ML-r2SCAN+rVV10 gives an orthorhombic SrSn(010)/HfO2(011) (Pbca) junction (remark: this method failed a lab check) an ideal work of separation of 1.18 J m-2.
ML-r2SCAN+rVV10 predicts that a cubic Fe(110)/orthorhombic YSi(001) junction (remark: this method failed a lab check) has an ideal work of separation of 2.96 J m-2.
ML-r2SCAN+rVV10 predicts that a Td-TaIrTe4(001)/orthorhombic Co2Si(101) junction (remark: this method failed a lab check) has an ideal work of separation of 1.44 J m-2.
ML-r2SCAN+rVV10 predicts that a cubic Cu3VS4(110)/wurtz-stannite Cu2CdSiSe4(010) junction (remark: this method failed a lab check) has an ideal work of separation of 0.67 J m-2.
ML-r2SCAN+rVV10 gives a hexagonal AlB2(10-12)/cubic CaO(100) junction, coincidence cell 2 (remark: this method failed a lab check) an ideal work of separation of 1.29 J m-2.
ML-r2SCAN+rVV10 predicts that a hexagonal MnTe(10-10)/orthorhombic Y3Ge5(011) junction, coincidence cell 3 (remark: this method failed a lab check) has an ideal work of separation of 0.95 J m-2.
ML-r2SCAN+rVV10 gives a tetragonal Zr3Ge(110)/cubic CaTe(100) junction (remark: this method failed a lab check) an ideal work of separation of 1.34 J m-2.
ML-r2SCAN+rVV10 gives a tetragonal InGaSb2(001) [zincblende (100)]/cubic CdS(110) junction (remark: this method failed a lab check) an ideal work of separation of 0.65 J m-2.
ML-r2SCAN+rVV10 predicts that a rhombohedral Ni3Se2(10-11)/orthorhombic InS(010) junction (remark: this method failed a lab check) has an ideal work of separation of 0.84 J m-2.
ML-r2SCAN+rVV10 gives Fm-3m RbI(100) on Fd-3m CoCr2O4(100) (remark: this method failed a lab check) an ideal work of separation of 0.68 J m-2.
ML-r2SCAN+rVV10 predicts that Fd-3m MgAl2O4(100) on Cm AlGa3N4(010) [wurtzite (11-20)] (remark: this method failed a lab check) has an ideal work of separation of 2.87 J m-2.
ML-r2SCAN+rVV10 gives a face-centered cubic Ag(111)/β-Mg2V2O7(001) junction (remark: this method failed a lab check) an ideal work of separation of 0.55 J m-2.
ML-r2SCAN+rVV10 predicts that I-42d AgInTe2(001) on P63/mmc La(0001) (remark: this method failed a lab check) has an ideal work of separation of 2.32 J m-2.
ML-r2SCAN+rVV10 gives an orthorhombic Na2PtO2(010)/rhombohedral AgScO2(01-12) junction (remark: this method failed a lab check) an ideal work of separation of 1.05 J m-2.
ML-r2SCAN+rVV10 predicts that a trigonal BaZnO2(01-12)/TaN(10-10) (P-6m2) junction (remark: this method failed a lab check) has an ideal work of separation of 1.66 J m-2.
ML-r2SCAN+rVV10 gives a cubic C(100)/palmierite-type Ba3V2O8(0001) junction (remark: this method failed a lab check) an ideal work of separation of 0.38 J m-2.